Predictions of a model fitted to DFT

Ca₉Ir [P6̄2m]
functional: ML-DFT-PBEsol
shear modulus: 10 GPa

BeCd₇Te₈ [F4̄3m], single Cd ↔ Be site swap, charge: 0
functional: ML-r2SCAN+rVV10
energy to exchange two nearby atoms: -0.1 eV

La₂O₂Te [I4/mmm], Sc_La
functional: an ML model of the study of a defect (r2SCAN, against HSE06's band edges)
remark: further charges may be stable
defect's formation energy in mid-gap, under the growth that favours it: 0.7 eV

non-crystalline Al₅₁C₁₅P₃₄
functional: ML-DFT (r2SCAN)
remark: a learned potential made the glass
density: 3.4 g/cm³

CaCl₂(010) (Pnnm) on Bi₂Te₃(0001) (R3̄m)
functional: ML-r2SCAN+rVV10 with HSE06 band edges
valence offset (film less substrate): -3.1 eV

BrLaS(100) [P2₁/c], from the bulk band edges
functional: ML-r2SCAN+rVV10
ionization potential: 6.8 eV

Bi₂Se₅Te(0001) [P3̄], from the bulk band edges
functional: ML-r2SCAN+rVV10
ionization potential: 5.6 eV

two-layer PtC₄N₂H₈O₄
functional: ML-r2SCAN+rVV10
remark: this method failed a lab check
work of separation: 0.40 J/m²

Au₄Ca₂InSi₃ [P4̄m2]
functional: ML-DFT (r2SCAN)
plasma frequency: 5.5 eV

AlI₆Sb [P2₁/m]
functional: ML-hybrid DFT (HSE06)
predicted band gap: 3.0 eV

BiPd(001) [P2/m]
functional: ML-DFT (r2SCAN)
work function: 4.2 eV

BHf₉Re₄(101̄0) [P6₃/mmc]
functional: ML-DFT-PBEsol
surface energy: 2.3 J/m²

NaTa₀.₂₅Sb₀.₇₅O₃/KTa₀.₂₅Nb₀.₇₅O₃ heterojunction on a (001) SrTiO₃ substrate
functional: an ML model of a dielectric-dependent hybrid+SOC
remark: this method failed a lab check
hole barrier from the first layer into the second: -0.6 eV

Cu₉Mg₂Pt [P1̄]
functional: ML-DFT (r2SCAN)
formation energy: -0.1 eV per atom

amorphous In34W24S22Zn20 oxide
functional: ML-r2SCAN with HSE06's shift
remark: a learned potential made the glass; this method failed a lab check
predicted Tauc gap: 4.2 eV

Ba3Mg2Zn4 [C2/m]
functional: ML-DFT (r2SCAN)
bulk modulus: 25 GPa